compound & space group & functional & mean electron mass [electron masses] \\
\hline
PtCrTaO₆ & No. 102 & ML-r2SCAN+U & 0.90 \\